# Values estimated by a neural network for materials that may not exist

Ti₂CuSe₃O₉ (R-3, rhombohedral) / ML-DFT-r2SCAN / optical dielectric constant calculated with r2SCAN: 5.7
Ba₃Al₄Cu₆Sb₄O₂₂ (Cm, monoclinic) / ML-DFT-r2SCAN / optical dielectric constant calculated with r2SCAN: 4.3
Ca₂LaMoO₆ (P2₁/c, monoclinic) / ML-r²SCAN+U and HSE06 / high-frequency dielectric constant: 4.5
Ba(SmF₄)(AsF₆) (P-62m, hexagonal) / ML-DFT-HSE06 / high-frequency dielectric constant: 2.2
Cs₅Si₃Bi₅S₁₆ (P2₁/c, monoclinic) / ML-DFT-r2SCAN / optical dielectric constant calculated with r2SCAN: 5.7
C₄H₃O₂N₂I (P2₁, monoclinic) / ML-DFT-HSE06 / high-frequency dielectric constant: 3.1
CoMnFeO₄ (P4₁22, tetragonal) / ML-DFT-HSE06 / high-frequency dielectric constant: 5.4
AsO2 (Pnma) / ML-DFT-r2SCAN / optical dielectric constant calculated with r2SCAN: 3.5
BaY₂S₄ (Pnma, orthorhombic) / ML-DFT-HSE06 / high-frequency dielectric constant: 5.2
PbAg₂O₂ (C2/c, monoclinic) / ML-DFT-HSE06 / high-frequency dielectric constant: 6.2
delta1-lithium zinc phosphate / ML-DFT-r2SCAN / optical dielectric constant calculated with r2SCAN: 2.6
Ca₂ScSb₃Te₈ (P3, trigonal) / ML-DFT-r2SCAN / high-frequency dielectric constant: 15
Sc₃InSe₆ (Pmm2, orthorhombic) / ML-r²SCAN and r²SCAN+rVV10 / high-frequency dielectric constant: 8
SrZr₂Ti₂Se₄O₁₇ (P2₁/c, monoclinic) / ML-DFT-HSE06 / high-frequency dielectric constant: 3.7
NaBe₂GaTi₂O₈ (Imm2, orthorhombic) / ML-HSE06, on the structure from r²SCAN+U / high-frequency dielectric constant: 3.9
CsIn₂AgF₈ (C2/c, monoclinic) / ML-DFT-HSE06 / high-frequency dielectric constant: 2.3
HgZn₃Se₄ (P-43m, cubic) / ML-r²SCAN and r²SCAN+rVV10 / high-frequency dielectric constant: 7.4
LaIn₅W₄Sb₂O₂₄ (P2, monoclinic) / ML-DFT-r2SCAN / optical dielectric constant calculated with r2SCAN: 5.0
Ti₃Co₄Sb₄Te₂W (P-1, triclinic) / ML-DFT-HSE06 / high-frequency dielectric constant: 19
Li₂Y₂S₃TeO₁₆ (P2, monoclinic) / ML-DFT-r2SCAN / optical dielectric constant calculated with r2SCAN: 2.9
HgC₄N₂H₄Br₂ (C2/m, monoclinic) / ML-r²SCAN and r²SCAN+rVV10 / high-frequency dielectric constant: 3.6
Mg₂Nb₂O₇ (C2/m, monoclinic) / ML-DFT-r2SCAN / high-frequency dielectric constant: 3.6
AuTa₁₆Mo₇O₄₈ (P-1, triclinic) / ML-HSE06, on the structure from r²SCAN+U / high-frequency dielectric constant: 6.0
Ca₂Fe₂TaN₅ (C2/m, monoclinic) / ML-DFT-r2SCAN / high-frequency dielectric constant: 11